Estimated by a model fitted to DFT

Within ML-estimated r²SCAN+rVV10, P21/c Co2Al9(101) on Fm-3m Au(110) is found to have a work of separation of 3.05 J/m2.
Ir(001) on wurtzite-type BeO(11−20) was studied in ML-estimated r²SCAN+rVV10 (remark: this method failed a lab check: a work of adhesion's change between two substrates), where its work of separation equals 1.09 J/m2.
Within ML-estimated r²SCAN+rVV10, the Pnma IrSi(011)/Pm-3m TbZn(111) interface is found to have a work of separation of 3.38 J/m2.
Within ML-estimated r²SCAN+rVV10, the I41md NbAs(103)/Fm-3m Cu(100) interface is found to have a work of separation of 2.36 J/m2.
the Cmcm CrB(111)/Pm-3m SrTiO3(110) interface was studied in ML-estimated r²SCAN+rVV10 (remark: this method failed a lab check: work of separation), where its work of separation equals 1.41 J/m2.
I4/mcm Fe2B(101) on R-3m Ti5Al2C3(0001) was studied in ML-estimated r²SCAN+rVV10, where its work of separation equals 4.76 J/m2.
Pm-3m VTc(110) on Im-3m Li(100) was studied in ML-estimated r²SCAN+rVV10, where its work of separation equals 2.37 J/m2.
I4/mcm RbN3(100) on R-3m CaCN2(11-20) was studied in ML-estimated r²SCAN+rVV10, where its work of separation equals 0.55 J/m2.
Fm-3m AgCl(100) on P4/nmm LaCuOS(101) was studied in ML-estimated r²SCAN+rVV10, where its work of separation equals 0.93 J/m2.
the Pm-3m LaPd3(111)/Fm-3m Al(110) interface was studied in ML-estimated r²SCAN+rVV10, where its work of separation equals 2.71 J/m2.
the Fm-3m ErAs(100)/Pca21 ZrO2(100) interface was studied in ML-estimated r²SCAN+rVV10 (remark: this method failed a lab check: work of separation), where its work of separation equals 1.09 J/m2.
Within ML-estimated r²SCAN+rVV10, the Fm-3m Rh(110)/Pm-3m PbTiO3(110) interface (remark: this method failed a lab check: work of separation) is found to have a work of separation of 2.15 J/m2.